Values estimated by a neural network for known or invented materials (not simulated directly).

We ran ML-r2SCAN+rVV10 on InRhSe3 (indium rhodium selenide) (No. 148) and found that its effective mass of a hole (m*_h) is 1.0 m₀. When a CdO4S(010) slab (No. 31) (from the bulk band edges) is calculated with ML-HSE, the valence band maximum below the vacuum level is 9.4 eV. When a Cr6FeRuTa2V9(311) slab (No. 225) is calculated with ML-r²SCAN, the WF is 4.0 eV. When Pt3Bi4Se4 (platinum bismuth selenide) (No. 1) is calculated with ML-r²SCAN, the shear modulus is 24 GPa. We ran ML-r2SCAN+rVV10 on LiPSe2 (No. 19) and found that its electron effective mass is 0.8 m₀. When a pair of Ni_Hf and Hf_Ni antisite defects in Hf3NiN (hafnium nickel nitride) (No. 63) (charge: 0) is calculated with ML-r²SCAN, the energy required to interchange two atoms on nearby lattice sites is 4.0 eV. We ran an ML model of a learned potential on amorphous aluminum silicon oxynitride (Si/(Al+Si) = 0.45, N/(N+O) = 0.13) and found that its specific mass is 2.7 g/cm^3. We ran ML-r2SCAN+rVV10 on Rb4CdF6 (rubidium cadmium fluoride) (No. 167) (remark: without LO-TO splitting) and found that its ω_max(Γ) is 357 1/cm. We ran ML-r²SCAN on a Ge3Mo4(01-18) slab (No. 166) and found that its surface formation energy is 1.6 J/m2. We ran ML-r²SCAN on the a-SiO2/tin oxide/a-HfO2 heterostructure with an interlayer cation sheet density of 10.9×10¹⁴ cm⁻² (remark: a learned potential made the glass; this method failed a lab check; the HfO2 is largely crystalline) and found that its ΔVt is -0.02 V. When the Y-Au-Ga compound YAu8Ga2 (No. 12) is calculated with ML-r²SCAN, the bare plasma frequency ω_pl is 4.8 eV. When the CuZn(110)/1L-PdS2 contact is calculated with ML-r2SCAN+rVV10 with HSE06 band edges (remark: this method failed a lab check), the n-SBH is 0.6 eV. We ran ML-r²SCAN on SrCaSn2O6 (strontium calcium tin oxide) (No. 123) and found that its effective mass of a hole (m*_h) is 1.8 m₀. We ran ML-r2SCAN with HSE06's shift on amorphous Y51Mg49 oxide (remark: a learned potential made the glass; this method failed a lab check) and found that its estimated E_Tauc is 4.9 eV. We ran ML-HSE06 + SOC on AlSb/GaSb0.125As0.875 grown on GaAs0.0625Sb0.9375(001) (remark: this method failed a lab check) and found that its valence band offset ΔE_v (positive if lower in the second layer) is -0.2 eV. When the (112) surface of Mg2Ga6Cu7AgPd (I4/mmm) is calculated with ML-r²SCAN, the WF is 4.3 eV. We ran ML-r2SCAN+rVV10 on C13H11NO3S (No. 2) and found that its estimated E_g is 2.9 eV. We ran ML-r²SCAN on a (001)-oriented surface of Cu-Mo-Fe compound Cu5Mo4Fe (No. 123) and found that its r²SCAN adsorption energy of N is -0.7 eV. We ran ML-r²SCAN on amorphous Al0.49Ta0.45W0.06O2.04 (remark: a learned potential made the glass) and found that its static relative permittivity ε_r is 12. We ran ML-r²SCAN on v_S× in Na2HfS3 (sodium hafnium sulfide) (No. 15) (S-rich) and found that its E_f is 4.6 eV. When BaMg28CdZn2O32 (I4/mmm) is calculated with ML-r²SCAN, the estimated E_g is 3.6 eV. When Sc7HfMo12O48 (scandium hafnium molybdenum oxide) (No. 1) is calculated with ML-r²SCAN, the ΔH_f is -2.7 eV/atom. When Cl16Pb3RbTl6Y (No. 4) is calculated with ML-r2SCAN+rVV10, the effective mass of a hole (m*_h) is 1.9 m₀. When Mg2ZnWN4 (magnesium zinc tungsten nitride) (No. 31) is calculated with ML-r²SCAN, the static ε_r is 10. We ran ML-r²SCAN on a (10-10)-oriented surface of In2O3 (indium oxide) (No. 164) (from the bulk band edges) and found that its valence band maximum below the vacuum level is 6.7 eV. When P-3m1 BaMg2Bi2(10-11) on Pm-3m BaZrO3(110) is calculated with ML-r2SCAN+rVV10 (remark: this method failed a lab check), the W_sep is 0.9 J/m2. We ran ML-HSE on v_P in ZnHfP2 (zinc hafnium phosphide) (No. 122) (remark: further charges may be stable) and found that its (0/−) charge transition level above the VBM is 1.5 eV. We ran ML-r2SCAN+rVV10 with HSE06 band edges on the 1T-TaS2/1L-α-In2Se3 (tetrahedral In down) contact (remark: this method failed a lab check) and found that its n-SBH is 1.1 eV. When amorphous Si0.63F0.37 (ρ = 1.827 g/cm³) is calculated with ML-r2SCAN+rVV10 (remark: a learned potential made the glass), the per-atom formation energy is -0.9 eV/atom. We ran ML-r2SCAN+rVV10 on ScGe3O8 (P-1) and found that its shear modulus is 73 GPa. When the Bi/AlGaAs2(001) contact is calculated with ML-r²SCAN, the interface energy is 0.7 J/m2. We ran ML-r²SCAN on Ti3Mo on amorphous ZrO2 with 2 O/nm² between them (remark: a learned potential made the glass; this method failed a lab check) and found that its effective work function of the metal on the dielectric is 3.7 eV.